Task: estimate the ML-DFT-r2SCAN result for La2AgAuZn4 (No. 38).
Answer: (ρλ)_max (worst transport axis) 23.6 ×10⁻¹⁶ Ω m²

Task: estimate the ML-DFT-r2SCAN result for Mg8Zn2Hg2Pt (No. 12).
Answer: (ρλ)_max (worst transport axis) 19.0 ×10⁻¹⁶ Ω m²

Q: What does ML-DFT-r2SCAN give for NiPt2Cu3 (No. 65)?
A: The (ρλ)_max (worst transport axis) is 11.8 ×10⁻¹⁶ Ω m².

Task: estimate the ML-DFT-r2SCAN result for ScHfSnC (No. 186).
Answer: (ρλ)_max (worst transport axis) 100 ×10⁻¹⁶ Ω m²

Q: What does ML-DFT-r2SCAN give for Sc3GaAl3 (No. 44)?
A: The (ρλ)_max (worst transport axis) is 28.2 ×10⁻¹⁶ Ω m².

Q: What does ML-r²SCAN+rVV10 give for Sc5CaS5 (C2/m)?
A: The (ρλ)_max (worst transport axis) is 27.7 ×10⁻¹⁶ Ω m².

Task: estimate the ML-DFT-r2SCAN result for Sc2Ni4AgIn (No. 166).
Answer: (ρλ)_max (worst transport axis) 11.2 ×10⁻¹⁶ Ω m²

Q: What does ML-DFT-r2SCAN give for NbFeAs (No. 189)?
A: The (ρλ)_max (worst transport axis) is 34.8 ×10⁻¹⁶ Ω m².

Task: estimate the ML-DFT-r2SCAN result for Pt3Cu2Se4 (No. 2).
Answer: (ρλ)_max (worst transport axis) 59 ×10⁻¹⁶ Ω m²

Task: estimate the ML-DFT-r2SCAN result for HfNi15Zn4 (No. 123).
Answer: (ρλ)_max (worst transport axis) 28.9 ×10⁻¹⁶ Ω m²

Q: What does ML-DFT-r2SCAN give for CaPd2Ge10 (No. 69)?
A: The (ρλ)_max (worst transport axis) is 34.7 ×10⁻¹⁶ Ω m².

Q: What does ML-DFT-r2SCAN give for Y3FeIn2Ga3 (No. 189)?
A: The (ρλ)_max (worst transport axis) is 57 ×10⁻¹⁶ Ω m².

Task: estimate the ML-DFT-r2SCAN result for Si3Ni3Te5Rh (No. 12).
Answer: (ρλ)_max (worst transport axis) 55 ×10⁻¹⁶ Ω m²

Q: What does ML-DFT-r2SCAN give for SrAu3Zn2 (No. 63)?
A: The (ρλ)_max (worst transport axis) is 25.1 ×10⁻¹⁶ Ω m².

Q: What does ML-DFT-r2SCAN give for Pd5Nb2La5 (No. 8)?
A: The (ρλ)_max (worst transport axis) is 41.5 ×10⁻¹⁶ Ω m².

Task: estimate the ML-DFT-r2SCAN result for ZrNb5Fe4Ni2 (No. 31).
Answer: (ρλ)_max (worst transport axis) 31.4 ×10⁻¹⁶ Ω m²

Q: What does ML-DFT-r2SCAN give for Hf3CSb (Cmcm)?
A: The (ρλ)_max (worst transport axis) is 34.9 ×10⁻¹⁶ Ω m².

Q: What does ML-DFT-r2SCAN give for La28Sc5V7Se10S14 (No. 8)?
A: The (ρλ)_max (worst transport axis) is 96 ×10⁻¹⁶ Ω m².

Q: What does ML-DFT-r2SCAN give for Co2RhIrO8 (No. 65)?
A: The (ρλ)_max (worst transport axis) is 43.4 ×10⁻¹⁶ Ω m².

Task: estimate the ML-DFT-r2SCAN result for Na4Mg6Mn4Al6Ge15 (No. 65).
Answer: (ρλ)_max (worst transport axis) 236 ×10⁻¹⁶ Ω m²

Task: estimate the ML-DFT-r2SCAN result for Sr2Ir3PdAl4 (P-4m2).
Answer: (ρλ)_max (worst transport axis) 28.7 ×10⁻¹⁶ Ω m²

Q: What does ML-DFT-r2SCAN give for Tc3AlTa (R-3m)?
A: The (ρλ)_max (worst transport axis) is 16.5 ×10⁻¹⁶ Ω m².

Task: estimate the ML-DFT-r2SCAN result for IrPt2Zn4 (No. 139).
Answer: (ρλ)_max (worst transport axis) 20.1 ×10⁻¹⁶ Ω m²

Q: What does ML-DFT-r2SCAN give for Ba3Mg7Ir4 (No. 12)?
A: The (ρλ)_max (worst transport axis) is 43.0 ×10⁻¹⁶ Ω m².